Estimates for ideal, clean interfaces

Formula & Method & Remark & Ideal work of separation [J/m²] \\
\hline
B2 NdCd(111)/high-temperature BaSiO3(001) & surrogate r²SCAN+rVV10 & this method failed a lab check: work of separation & 1.07 \\
I4/mmm VNi3(001) on Fd-3m YNi2(110) & surrogate r²SCAN+rVV10 & - & 4.24 \\
hexagonal SrPd5(10-10)/rhombohedral Tl2O(0001) & surrogate r²SCAN+rVV10 & this method failed a lab check: work of separation & 1.63 \\
tetragonal SnO2(110)/α-CaF2(110) & surrogate r²SCAN+rVV10 & - & 1.12 \\
cubic MgAu(111)/orthorhombic CaAg(010) & surrogate r²SCAN+rVV10 & - & 1.84 \\
Fm-3m Ba2MgWO6(110) on F-43m LiAlGe(110) & surrogate r²SCAN+rVV10 & - & 1.09 \\
hexagonal YB2(10-11)/hexagonal close-packed Os(0001) & surrogate r²SCAN+rVV10 & - & 3.96 \\
β-DyH2(110)/orthorhombic LaInO3(001) & surrogate r²SCAN+rVV10 & this method failed a lab check: work of separation & 1.77 \\
P21/m HfTe3(001) on I-42d CaGeN2(001) & surrogate r²SCAN+rVV10 & this method failed a lab check: work of separation & 0.51 \\
P63/mmc Pt2Si3(0001) on Pm-3m NdCd(110) & surrogate r²SCAN+rVV10 & - & 2.7 \\
hexagonal HfB2(10-11)/face-centered cubic Pt(110) & surrogate r²SCAN+rVV10 & - & 4.91 \\
tetragonal ZnCN2(100)/orthorhombic Bi2MoO6(100) & surrogate r²SCAN+rVV10 & - & 0.94 \\
cubic Si(100)/orthorhombic YCuS2(101) & surrogate r²SCAN+rVV10 & - & 1.49 \\
orthorhombic Ti6Ge5(110)/orthorhombic CuSe2(001) & surrogate r²SCAN+rVV10 & - & 2.68 \\
hexagonal Ho(0001)/rhombohedral RbHoS2(11-20) & surrogate r²SCAN+rVV10 & this method failed a lab check: work of separation & 1.35 \\
Fm-3m Pb(100) on Cmcm CrB(010) & surrogate r²SCAN+rVV10 & - & 2.51 \\